| formula | space group | system | functional | remark | result |
|---|---|---|---|---|---|
| CuMg2GaSe4 | I-42m | substitutional Cr on the Cu site, growth conditions most conducive to defect formation | ML-r²SCAN with HSE06 band edges | further charges may be stable | E_form (EF at midgap) 1.3 eV |
| Mg4CdO5 | C2/m | Hf on Mg's site, in the growth that favours it most | ML-r²SCAN with HSE06 band edges | further charges may be stable | E_form (EF at midgap) 0.5 eV |
| AgCrTiS4 | P2/m | antisite Ti on the Ag sublattice, growth conditions most conducive to defect formation | ML-r²SCAN+rVV10 with HSE06 band edges | further charges may be stable | E_form (EF at midgap) 0.7 eV |
| YP3O9 | P21/m | P-site vacancy, growth conditions most conducive to defect formation | ML-r²SCAN with HSE06 band edges | further charges may be stable | E_form (EF at midgap) 5.1 eV |
| CuP10 | P-1 | interstitial H, growth conditions most conducive to defect formation | ML-r²SCAN+rVV10 with HSE06 band edges | further charges may be stable | E_form (EF at midgap) 1.3 eV |
| SrPdTe | I41md | Sb on Te's site, in the growth that favours it most | ML-r²SCAN+rVV10 with HSE06 band edges | further charges may be stable | E_form (EF at midgap) 0.4 eV |
| antifluorite Mg2C | - | interstitial H, growth conditions most conducive to defect formation | ML-r²SCAN with HSE06 band edges | further charges may be stable | E_form (EF at midgap) 0.7 eV |
| PbAl2S4 | C2/c | S vacancy, in the growth that favours it most | ML-r²SCAN with HSE06 band edges | further charges may be stable | E_form (EF at midgap) 1.4 eV |
| YBiTe3 | P21/m | substitutional Sm on the Bi site, growth conditions most conducive to defect formation | ML-r²SCAN+rVV10 with HSE06 band edges | further charges may be stable | E_form (EF at midgap) 0.2 eV |
| Y3Al5O12 | Ia-3d | substitutional Mg on the Al site, growth conditions most conducive to defect formation | ML-r²SCAN with HSE06 band edges | further charges may be stable | E_form (EF at midgap) -0.1 eV |
| BaCN2 | R-3m | Ba-site vacancy, growth conditions most conducive to defect formation | ML-r²SCAN with HSE06 band edges | further charges may be stable | E_form (EF at midgap) 3.8 eV |
| Ba2MgO3 | P-3m1 | substitutional Si on the O site | an ML model of the study of a defect (r²SCAN, against HSE06's band edges, with one trapped carrier's self-interaction removed) | further charges may be stable | defect formation energy E_f (EF at midgap, most favorable chemical potentials) 2.5 eV |
| Ca3SbCl3 | Pm-3m | Sb on Cl's site, in the growth that favours it most | ML-r²SCAN+rVV10 with HSE06 band edges | further charges may be stable | E_form (EF at midgap) 1.5 eV |
| Sb2Te2O5(TeO3)2 | P21/c | antisite Te on the Sb sublattice, growth conditions most conducive to defect formation | ML-r²SCAN with HSE06 band edges | further charges may be stable | E_form (EF at midgap) 0.4 eV |
| InAl2Sb3 | Cc | Au on Al's site, in the growth that favours it most | ML-r²SCAN+rVV10 with HSE06 band edges | further charges may be stable | E_form (EF at midgap) 1.4 eV |
| Pb3ZrTi2O9 | Cm | Al on Ti's site, in the growth that favours it most | ML-r²SCAN with HSE06 band edges | further charges may be stable | E_form (EF at midgap) 0.0 eV |
| ordered Ga0.25Al0.75As | P-43m | substitutional Zn on the Ga site, growth conditions most conducive to defect formation | ML-r²SCAN with HSE06 band edges | further charges may be stable | E_form (EF at midgap) -0.1 eV |
| Rb2K4CdP2Te | P4/mmm | antisite K on the Rb sublattice, growth conditions most conducive to defect formation | ML-r²SCAN with HSE06 band edges | further charges may be stable | E_form (EF at midgap) 0.0 eV |
| Rb24La7VSb16O48 | P-3m1 | antisite Rb on the Sb sublattice, growth conditions most conducive to defect formation | ML-r²SCAN with HSE06 band edges | further charges may be stable | E_form (EF at midgap) 2.2 eV |
| Rb4LuV2TcO12 | P-1 | antisite Lu on the Rb sublattice, growth conditions most conducive to defect formation | ML-r²SCAN with HSE06 band edges | further charges may be stable | E_form (EF at midgap) 0.5 eV |
| MgTe | F-43m | interstitial H | an ML model of the study of a defect (r²SCAN+rVV10, against HSE06's band edges, with one trapped carrier's self-interaction removed) | further charges may be stable | defect formation energy E_f (EF at midgap, most favorable chemical potentials) 2.0 eV |
| SrMg2O3 | Immm | interstitial Co | an ML model of the study of a defect (r²SCAN, against HSE06's band edges) | further charges may be stable | defect formation energy E_f (EF at midgap, most favorable chemical potentials) 3.3 eV |
| Ag2BeSnSe4 | I-42m | P on Sn's site, in the growth that favours it most | ML-r²SCAN+rVV10 with HSE06 band edges | further charges may be stable | E_form (EF at midgap) 1.0 eV |
| SrCuSbOSe2 | P21/m | substitutional Li on the Sr site, growth conditions most conducive to defect formation | ML-r²SCAN with HSE06 band edges | further charges may be stable | E_form (EF at midgap) 0.2 eV |
| Ta2CoIrSn2 | Pm | Co-site vacancy, growth conditions most conducive to defect formation | ML-r²SCAN with HSE06 band edges | further charges may be stable | E_form (EF at midgap) 2.3 eV |
| Ni2SiO4 | Pnma | O on Ni's site | an ML model of the study of a defect (r²SCAN, against HSE06's band edges) | further charges may be stable | defect formation energy E_f (EF at midgap, most favorable chemical potentials) 3.9 eV |
| ordered Ga0.5Al0.5Sb0.5As0.5 | R3m | interstitial N | an ML model of the study of a defect (r²SCAN, against HSE06's band edges) | further charges may be stable | defect formation energy E_f (EF at midgap, most favorable chemical potentials) 3.7 eV |
| Al7BN8 | Cm | interstitial Mg | an ML model of the study of a defect (r²SCAN, against HSE06's band edges) | further charges may be stable | defect formation energy E_f (EF at midgap, most favorable chemical potentials) 2.0 eV |
| AlNbO4 | C2/m | substitutional Zn on the Al site | an ML model of the study of a defect (r²SCAN, against HSE06's band edges) | further charges may be stable | defect formation energy E_f (EF at midgap, most favorable chemical potentials) 1.1 eV |
| La3Cu3As4 | I-43d | La-site vacancy, growth conditions most conducive to defect formation | ML-r²SCAN+rVV10 with HSE06 band edges | further charges may be stable | E_form (EF at midgap) 1.8 eV |
| Ba4La2Ti3Nb2O18 | R-3m | Nb interstitial, growth conditions most conducive to defect formation | ML-r²SCAN with HSE06 band edges | further charges may be stable | E_form (EF at midgap) -2.0 eV |
| Sr2HfGeO6 | I4/m | interstitial H | an ML model of the study of a defect (r²SCAN, against HSE06's band edges) | further charges may be stable | defect formation energy E_f (EF at midgap, most favorable chemical potentials) 1.8 eV |